ML estimates for possibly hypothetical materials

| formula | space group | case | method | remark | result |
|---|---|---|---|---|---|
| Ti4InSnN2 | P-6m2 | - | ML-r2SCAN | - | bulk modulus K 152 GPa |
| melt-quenched amorphous ZrYPOx (Zr:Y:P = 70:16:14) | - | - | ML-r2SCAN with HSE06's shift | a learned potential made the glass; this method failed a lab check | estimated Tauc gap 5.24 eV |
| Y in Al at 550 K | - | - | ML-r2SCAN | - | Gibbs free energy of grain boundary segregation -0.93 eV |
| PbCuF6 | P-31c | - | ML-r2SCAN+rVV10 | - | electron effective mass 1.01 mₑ |
| tetragonal Nb5Si3(110)/orthorhombic OsP2(010) stack | - | - | ML-r2SCAN+rVV10 with HSE06 band edges | this method failed a lab check | ΦBn 0.18 eV |
| NH4NaCdAs2O7·3H2O | Cc | - | ML-HSE06 | - | optical dielectric constant 2.53 |
| SrCu2NiPb6S10 | P2_1/c | - | ML-r2SCAN | - | optical dielectric constant 12.2 |
| Si0.96875Ge0.03125/Ge on Si0.5Ge0.5(001) | - | - | ML-HSE06 with spin–orbit coupling | this method failed a lab check | valence band discontinuity ΔEv (positive if higher in the first layer) -0.78 eV |
| Ba0.5Pb0.5Hf0.75Ge0.25O3/KTa0.75Nb0.25O3, strained to KTa0.75Nb0.25O3 (001) | - | - | an ML model of a dielectric-dependent hybrid with spin–orbit coupling | this method failed a lab check | valence band discontinuity ΔEv (positive if higher in the first layer) 0.68 eV |
| Y2Ta3 | Pmmn | (001) surface | ML-PBEsol | - | workfunction 3.00 eV |
| YAu5 | I4/m | (100) surface | ML-RPBE | - | surface formation energy 0.72 J/m2 |
| amorphous Ga39S50Se11 | - | - | ML-r2SCAN+D3 | a learned potential made the glass | formation energy E_f -0.69 eV per atom |
| V3Ag4SnMo7 | I-4m2 | - | ML-r2SCAN | - | estimated band-gap energy 0.00 eV |
| ordered SiSn1.2Ge0.8Se1.5S2.5 | I-4 | - | ML-r2SCAN | - | hole mass 2.18 mₑ |
| amorphous S91Sr9 oxynitride with 17% N | - | - | an ML model of a learned potential | - | mass per unit volume 3.12 g/cm³ |
| crystalline Zr3TiC4 on amorphous Al2O3 | - | - | ML-r2SCAN | a learned potential made the glass | W_sep (unrelaxed) 1.91 J/m2 |
| TiAl(101)/VB(101) stack | - | - | ML-r2SCAN+rVV10 | this method failed a lab check | work of separation 4.20 J/m2 |
| monolayer ZrS3 on Tl(0001) | - | - | ML-r2SCAN+rVV10 with HSE06 band edges | this method failed a lab check | ΦBn 0.04 eV |
| Pb(111)/LiCl(110) stack | - | - | ML-r2SCAN+rVV10 | this method failed a lab check | work of separation 0.27 J/m2 |
| Si(100) contacted by TaRh3, with Y segregation | - | - | ML-r2SCAN | - | energy per unit interface area -0.79 J/m2 |
| magnesium chromate | I4_1/amd | - | ML-r2SCAN | - | static εr 9.7 |
| Be2Nb6Al2Ni | Immm | (011) surface | ML-BEEF-vdW, on RPBE's structures | - | ΔE_ads of H* (DFT, BEEF-vdW) -0.84 eV |
| melt-quenched amorphous K–As–Se (33 at.% K, 18 at.% As and 49 at.% Se) | - | - | ML-r2SCAN+rVV10 | a learned potential made the glass | ΔEf -0.58 eV per atom |
| amorphous Al84Hf13Zr3 oxide | - | - | ML-r2SCAN with HSE06's shift | a learned potential made the glass; this method failed a lab check | estimated Tauc gap 5.85 eV |